A fitted model's guesses for materials that may not exist (not simulated directly).

formula & symmetry & case & functional & result \\
\hline
RbGePr3O7 & Pna2_1, #33 & - & ML-r2SCAN & hole mass 7 m_e \\
single-layer MoSi2N4 on a Tl (0001) electrode & - & - & ML-r2SCAN+rVV10 & unrelaxed work of separation 0.3 J/m² \\
Fe (110)/WO3 (−101) interface & - & - & ML-r2SCAN+rVV10 with HSE06 band edges & electron barrier -0.1 eV \\
W2VB2 & P4/mbm, #127 & (211) surface & ML-r2SCAN & surface energy 3.4 J/m2 \\